Source of all values: a machine-learned model estimating the named method's output, not calculations or measurements. Some random noise has been added.

In the ML-DFT-HSE06 description of a complex of silver on the zinc site and a zinc monovacancy in zinc blende ZnS, the binding energy of the complex (neutral defects, positive if bound) is 0.0 eV.
The value we adopt for the ML-DFT-HSE06 E_bind (neutral defects, energy cost of separating the pair) of a vacancy on the indium sublattice next to copper on the gallium site in CuAu-I ordered InGaAs2 (No. 115, compositionally ordered alloy) is 0.2 eV.
System: Mo on Zr's site next to interstitial Cr in monoclinic ZrO2 (P21/c); functional: ML-DFT-HSE06; pairing energy for neutral pair from neutral constituents (energy cost of separating the pair): 4.7 eV.
For a defect pair of a F atom occupying an O lattice site and an O-site vacancy in cubic Sc₂O₃ (No. 206), the binding energy of the complex (neutral defects, positive means attraction) at the ML-DFT-HSE06 level of theory is -0.56 eV.
